Surrogate-model predictions

{"formula": "I4/mmm Ba2ZnN2(101) on P-3m1 CaMg2Bi2(0001)", "xc": "surrogate r2SCAN+rVV10", "work of separation (WoS) [J/m^2]": 1.1}
{"formula": "Bi2Se3 (0001) deposited on GaGeTe (0001)", "xc": "surrogate r2SCAN+rVV10", "work of separation (WoS) [J/m^2]": 0.3}
{"formula": "R-3 Y6WO12(10-11) on R-3c AlF3(0001)", "xc": "surrogate r2SCAN+rVV10", "work of separation (WoS) [J/m^2]": 2.1}
{"formula": "TaAs (001) deposited on HfH2 (112)", "xc": "surrogate r2SCAN+rVV10", "work of separation (WoS) [J/m^2]": 3}
{"formula": "Tc (10-11) deposited on cubic ZnS (100)", "xc": "surrogate r2SCAN+rVV10", "remark": "this method failed a lab check: work of separation", "work of separation (WoS) [J/m^2]": 2.7}
{"formula": "B (10-11) deposited on BaMg2Bi2 (0001)", "xc": "surrogate r2SCAN+rVV10", "work of separation (WoS) [J/m^2]": 2.1}
{"formula": "Pm-3m ScAl3(110) on I4/m Ti5Se4(100)", "xc": "surrogate r2SCAN+rVV10", "work of separation (WoS) [J/m^2]": 1.3}
{"formula": "Imm2 Cu2SnTe3(010) on Pnnm RuSb2(010)", "xc": "surrogate r2SCAN+rVV10", "remark": "this method failed a lab check: work of separation", "work of separation (WoS) [J/m^2]": 1.1}
{"formula": "W5Si3 (101) deposited on NbRh3 (111)", "xc": "surrogate r2SCAN+rVV10", "work of separation (WoS) [J/m^2]": 5}
{"formula": "I4/mmm MoSi2(001) on Fm-3m Pt(111)", "xc": "surrogate r2SCAN+rVV10", "work of separation (WoS) [J/m^2]": 5}
{"formula": "TaSb2 (10-1) deposited on NbGe2 (10-10)", "xc": "surrogate r2SCAN+rVV10", "work of separation (WoS) [J/m^2]": 1.5}
{"formula": "NiAl (111) deposited on CaGeN2 (110)", "xc": "surrogate r2SCAN+rVV10", "remark": "this method failed a lab check: work of separation", "work of separation (WoS) [J/m^2]": 2.2}
{"formula": "NaMgF3 (010) deposited on BaMg2As2 (0001)", "xc": "surrogate r2SCAN+rVV10", "work of separation (WoS) [J/m^2]": 0.9}
{"formula": "CuSe2 (010) deposited on ZrN (100)", "xc": "surrogate r2SCAN+rVV10", "work of separation (WoS) [J/m^2]": 1.6}
{"formula": "Pd(001) on B-ended YB2(0001) (aluminium diboride structure)", "xc": "surrogate r2SCAN+rVV10", "remark": "this method has passed no lab check, and failed one on pairs that react", "interfacial cleavage energy [J/m^2]": 5.1}
{"formula": "Sc3InN (100) deposited on LaMg2 (100)", "xc": "surrogate r2SCAN+rVV10", "work of separation (WoS) [J/m^2]": 1.9}
{"formula": "P-3m1 Ti2O(0001) on F-43m AlAs(110)", "xc": "surrogate r2SCAN+rVV10", "remark": "this method failed a lab check: work of separation", "work of separation (WoS) [J/m^2]": 2.7}
{"formula": "V2AlC (10-10) deposited on V3Si (111)", "xc": "surrogate r2SCAN+rVV10", "work of separation (WoS) [J/m^2]": 3.1}
{"formula": "P42/mnm RuO2(110) on P4/mmm MnPt(001)", "xc": "surrogate r2SCAN+rVV10", "work of separation (WoS) [J/m^2]": 3.7}
{"formula": "Mo (111) deposited on Rb2Te (111)", "xc": "surrogate r2SCAN+rVV10", "remark": "this method failed a lab check: work of separation", "work of separation (WoS) [J/m^2]": 0.8}
{"formula": "Cu3Al (100) deposited on AuZn (110)", "xc": "surrogate r2SCAN+rVV10", "work of separation (WoS) [J/m^2]": 2.8}
{"formula": "BiTaO4 (010) deposited on Rb2O (111)", "xc": "surrogate r2SCAN+rVV10", "work of separation (WoS) [J/m^2]": 1.1}
{"formula": "P63/mmc MoSe2(0001) on I-42d AgGaS2(101)", "xc": "surrogate r2SCAN+rVV10", "work of separation (WoS) [J/m^2]": 0.3}
{"formula": "R-3m PdCoO2(0001) on I4/mcm Pt3Ge(101)", "xc": "surrogate r2SCAN+rVV10", "work of separation (WoS) [J/m^2]": 4.4}
{"formula": "In (101)–ZrSi (111) interface", "xc": "surrogate r2SCAN+rVV10", "remark": "this method has passed no lab check, and failed one on pairs that react", "interfacial cleavage energy [J/m^2]": 1.6}
{"formula": "P63/mmc Ti3AlC2(0001) on Pbcn W2C(010)", "xc": "surrogate r2SCAN+rVV10", "work of separation (WoS) [J/m^2]": 5}
{"formula": "ferroelectric orthorhombic ZrO2 (110) deposited on La3TaO7 (100)", "xc": "surrogate r2SCAN+rVV10", "work of separation (WoS) [J/m^2]": 1.6}
{"formula": "Xe (100) deposited on Sr2In2O5 (100)", "xc": "surrogate r2SCAN+rVV10", "work of separation (WoS) [J/m^2]": 0.2}
{"formula": "YAg (100) deposited on Ta2N (11-2-1)", "xc": "surrogate r2SCAN+rVV10", "work of separation (WoS) [J/m^2]": 3.1}
{"formula": "Im-3m Fe(111) on P63/mmc PtSb(10-11)", "xc": "surrogate r2SCAN+rVV10", "work of separation (WoS) [J/m^2]": 3}
{"formula": "Sr (001)–MoSi2 (101) interface", "xc": "surrogate r2SCAN+rVV10", "remark": "this method has passed no lab check, and failed one on pairs that react", "interfacial cleavage energy [J/m^2]": 2.1}
{"formula": "Ni (001)–WO3 (001) interface", "xc": "surrogate r2SCAN+rVV10", "remark": "this method failed a lab check: a work of adhesion's change between two substrates", "interfacial cleavage energy [J/m^2]": 1.2}